* Al2PN (I-42d): ML-DFT-HSE06 estimated band gap Eg 2.27 eV
* As1 B1 Ga1 P1 (Pmm2): ML-DFT-HSE06 estimated band gap Eg 1.00 eV
* silver scandium selenide Ag₃ScSe₃ (R3c): ML-DFT-HSE06 estimated band gap Eg 1.54 eV
* Sr2LuAsO6 (P21/c): ML-DFT-HSE06 estimated band gap Eg 5.57 eV
* RbRaAlH6 (Imma): ML-DFT-HSE06 estimated band gap Eg 3.48 eV
* As24 Be1 Hf1 Mg11 Si11 (P1): ML-DFT-HSE06 estimated band gap Eg 1.79 eV
* ordered NdTe₀.₅Se₀.₅ (R3m): ML-DFT-HSE06 (remark: 4f levels left out) estimated band gap Eg 0.00 eV
* ordered Sn₀.₈₇₅Si₀.₁₂₅O₂ (Immm): ML-DFT-HSE06 estimated band gap Eg 2.96 eV
* Cu2Sb2Se5 (C2/m): ML-DFT-HSE06 estimated band gap Eg 0.00 eV
* Ba1 Ni1 O6 Se2 (Pnma): ML-DFT-HSE06 estimated band gap Eg 4.82 eV
* AgRuCl6 (C2): ML-DFT-HSE06 estimated band gap Eg 0.96 eV
* Bi5 Ga1 O21 Si6 (P1): ML-DFT-HSE06 estimated band gap Eg 4.68 eV
* Li-Co-Cu compound LiCoCu₂ (P-6m2): ML-DFT-HSE06 estimated band gap Eg 0.00 eV
* Ge1 Li1 Se2 Tl1 (C2/m): ML-DFT-HSE06 estimated band gap Eg 0.86 eV
* Ga1 N4 Sb1 Zn2 (I-4): ML-DFT-HSE06 estimated band gap Eg 1.78 eV
* As2 K3 La3 S12 Sn1 (P-1): ML-DFT-HSE06 estimated band gap Eg 2.79 eV
* Cs4BrCl3 (Cmmm): ML-DFT-HSE06 estimated band gap Eg 5.88 eV
* As1 In6 P5 (P31m): ML-DFT-HSE06 estimated band gap Eg 1.30 eV
* La4 P1 Se3 (Cmmm): ML-DFT-HSE06 estimated band gap Eg 0.00 eV
* LiPoO2(AsO4)·4H2O (P4/n): ML-DFT-HSE06 estimated band gap Eg 4.96 eV
* Al5 Be4 C6 Ga4 Li1 N20 (Pc): ML-DD-r2SCANH with spin-orbit coupling estimated band gap Eg 5.71 eV
* Br3 I1 La4 Se4 (P3m1): ML-HSE06+D3 estimated band gap Eg 3.14 eV
* As2 S1 Se2 (P2₁/m): ML-DFT-HSE06 estimated band gap Eg 1.20 eV
* Zr-In-Bi compound Zr₅InBi₃ (P6₃/mcm): ML-DFT-HSE06 estimated band gap Eg 0.00 eV